ML-r²SCAN+D3 gives amorphous Se-Al-Ge-La (27 at.% Al, 26 at.% Ge and 8 at.% La, balance Se) (remark: a learned potential made the glass) a formation energy of -0.8 eV/atom.